Calculated results with some random noise added

According to approximate HSE06, Ga substituting for Mg adjacent to N at a site normally held by O in rock-salt MgO has a distance of the 0/-2 level below the conduction band of -0.46 eV.

At the approximate HSE06 level, Se on Si's site next to interstitial F in silicon shows a distance of the +1/0 level below the conduction band of -0.12 eV.

According to approximate HSE06, the first-neighbour pair formed by a single Sc atom replacing Zr and substitutional Si on the Zr site in monoclinic ZrO2 (P21/c) (remark: some electrons of Sc_Zr–Si_Zr(-2) may be the host's own) has a distance of the -1/-2 level below the conduction band of 0.77 eV.